Machine-learning estimates, not calculations

Q: What does ML-estimated HSE06 give for aluminum on the silicon site next to a vacant silicon site in c-Si (remark: shallow levels aren't counted)?
A: The 0/-1 level, VBM-referenced is 0.57 eV.

Q: What does estimated HSE06 give for F on O's site next to Sn on Hf's site in HfO2 (space group Pca21)?
A: The energy released by the reaction F_O(+1) + Sn_Hf(-2) → F_O–Sn_Hf(-1) is 0.83 eV.

Q: What does ML-predicted HSE06 give for N at a site normally held by O directly beside Ge at a site normally held by Al in rhombohedral LaAlO3?
A: The binding energy (positive if they attract) (Fermi level at mid-gap) is 0.56 eV.

Q: What does ML-HSE06 give for a complex of a P atom occupying an O site and a Be atom at an interstitial site in α-quartz SiO2 (space group P3221)?
A: The energy released by the reaction P_O(0) + Be_i(+2) → P_O–Be_i(+2) is 0.87 eV.

Task: estimate the ML-predicted HSE06 result for Ti on Hf's site next to interstitial Cu in hafnon, HfSiO4 (remark: shallow levels aren't counted).
Answer: -1/-2 ionization level above the VBM 6.53 eV

Task: estimate the estimated HSE06 hybrid DFT result for a pair made of the hydrogen interstitial and the vanadium interstitial in beta-Si3N4.
Answer: E_bind for neutral defects (positive = bound) 2.94 eV

Task: estimate the estimated HSE06 result for Sn on the In sublattice next to Nb substituting for In in bixbyite In2O3.
Answer: binding energy (positive if they attract) (Fermi level at the conduction band's bottom) -0.63 eV

Task: estimate the surrogate HSE06 result for Al on Si's site next to Zn on Si's site in 4H-SiC (space group P63mc).
Answer: binding energy associated with Al_Si(-1) + Zn_Si(-1) → Al_Si–Zn_Si(-2) -0.32 eV

Task: estimate the estimated HSE06 result for an interstitial O atom paired with one P atom in place of a host Ga atom at nearest-neighbour distance in zinc-blende GaAs (space group F-43m).
Answer: complex binding energy for total charge +2 0.28 eV

Q: What does estimated HSE06 give for the nearest-neighbour pair of Y at a site normally held by Al and a single Mo atom replacing Al in θ-Al2O3?
A: The stabilization energy of the pair in Mo_Al(+2) + Y_Al(0) → Mo_Al–Y_Al(+2) is 0.1 eV.

Q: What does ML-r2SCAN give for Ti_Zr with a neighbouring V_Zr carrying total charge -4 in tetragonal ZrO2?
A: The diffusion barrier is 2.8 eV.

Task: estimate the ML-predicted HSE06 result for substitutional Sb on the Si site next to the Fe interstitial in SiGe, ordered as zinc blende (the real alloy is random).
Answer: binding energy of the pair in charge state +1 0.05 eV

Q: What does ML-estimated HSE06 give for the 1NN complex of Sr occupying one B site with an empty N lattice site in cubic BN (remark: shallow levels aren't counted)?
A: The position of the +1/0 level above the VBM is 1.8 eV.

Task: estimate the ML-estimated HSE06 result for diffusing Ta interstitials in the +1 charge state in MoS2 (space group P63/mmc) (bulk 2H).
Answer: diffusion barrier 1.43 eV

Task: estimate the surrogate HSE06 result for the germanium vacancy next to a chlorine atom at an interstitial site in diamond-cubic Ge (space group Fd-3m).
Answer: binding energy (positive if they attract) (between neutral defects) 2.54 eV

Task: estimate the ML-HSE06 result for the F_i defect paired with a single B atom replacing Hf at nearest-neighbour distance in Hf0.5Zr0.5O2 in hafnia's polar orthorhombic form, with Hf and Zr in alternate (001) planes (remark: shallow levels aren't counted).
Answer: 0/-2 thermodynamic level below the CBM 3.87 eV

Q: What does ML-HSE06 give for Sc replacing an In atom next to a Mn atom at an interstitial site in zinc-blende InP?
A: The reaction energy gain for Sc_In(0) + Mn_i(+2) → Sc_In–Mn_i(+2) is 0.18 eV.

Q: What does estimated HSE06 give for the Hf_Ga-H_i complex in wurtzite GaN (space group P63mc) (remark: shallow levels aren't counted)?
A: The transition level above valence band (+2/0) is 2.1 eV.

Q: What does ML-estimated r2SCAN give for the interstitial Ru atom, q = +3 in cuprite Cu2O?
A: The migration barrier is 1.02 eV.

Task: estimate the surrogate HSE06 result for a vacancy of N next to a vacancy of N in wurtzite AlN.
Answer: charge-conserving binding energy for v_N(-1) + v_N(0) → v_N–v_N(-1) 1.25 eV

Task: estimate the ML-HSE06 result for Mg at a site normally held by Zn paired with Ti occupying one Zn site at nearest-neighbour distance in zinc-blende ZnSe.
Answer: binding energy (positive if they attract) (Fermi level at the valence band's top) 0.06 eV

Q: What does estimated HSE06 give for C on Be's site next to W on Be's site in wurtzite BeO (remark: shallow levels aren't counted)?
A: The distance of the +4/+2 level below the conduction band is 6.09 eV.

Q: What does estimated HSE06 give for In on Y's site next to a vacancy of O in cubic Y2O3 (space group Ia-3) (remark: shallow levels aren't counted)?
A: The ε(-2/-3) referenced to the valence band edge is 5.64 eV.

Task: estimate the estimated HSE06 result for the Ag_In-Sn_Zn pair in crystalline InGaZnO4, with Ga and Zn ordered in rows (remark: shallow levels aren't counted).
Answer: ε(+1/0) above the valence band maximum 0.82 eV

Q: What does surrogate HSE06 give for a single O interstitial paired with Se on the O sublattice at nearest-neighbour distance in wurtzite ZnO (space group P63mc) (remark: shallow levels aren't counted)?
A: The +3/+2 ionization level above the VBM is 0.1 eV.

Q: What does ML-predicted HSE06 give for Se migration by the interstitial mechanism in GaSb (space group F-43m) (zinc-blende, charge 0)?
A: The energy barrier for diffusion (excluding formation) is 0.95 eV.

Q: What does ML-r2SCAN give for Pd_i [+2] in zinc-blende ZnTe?
A: The migration enthalpy is 0.6 eV.

Q: What does ML-predicted HSE06 give for a single Hf atom replacing Ti in the first coordination shell of an extra Li atom between lattice sites in antiferrodistortive SrTiO3?
A: The charge-neutral pair binding energy is -0.18 eV.

Task: estimate the ML-estimated HSE06 result for a vacancy of Ce next to interstitial Ni in fluorite CeO2 (remark: shallow levels aren't counted).
Answer: -3/-4 thermodynamic level (from VBM) 3.29 eV

Q: What does ML-HSE06 give for the P_Sn-V_O pair in alpha-SnO (remark: shallow levels aren't counted)?
A: The ε(+1/-1) referenced to the valence band edge is 0.57 eV.

Task: estimate the estimated HSE06 result for the N_O-Mn_i complex in β-Ga2O3 (space group C2/m).
Answer: binding energy (attraction positive) for N_O(0) + Mn_i(+2) → N_O–Mn_i(+2) 1.09 eV

Q: What does ML-predicted HSE06 give for Zr occupying one Ti site next to an interstitial Fe atom in rutile TiO2 (space group P42/mnm) (remark: shallow levels aren't counted)?
A: The transition level above valence band (+2/+1) is 1.94 eV.